Estimates for ideal, clean interfaces

BaAg2(011) (Imma) grown on LaTaO4(001) (P2_1/c) was studied in surrogate r2SCAN+rVV10 (remark: this method failed a lab check: work of separation), where its work of separation equals 1.12 J/m².
P63/mmc NbSe2(0001) on Pm-3m BaZrO3(100) was studied in surrogate r2SCAN+rVV10 (remark: this method failed a lab check: work of separation), where its work of separation equals 0.57 J/m².
Within surrogate r2SCAN+rVV10, Pm-3m Ca3PN(100) on Fd-3m Ge(100) is found to have a work of separation of 1.87 J/m².
Within surrogate r2SCAN+rVV10, Fm-3m CaSe(100) on P63/mmc SrAgP(10-10) is found to have a work of separation of 0.7 J/m².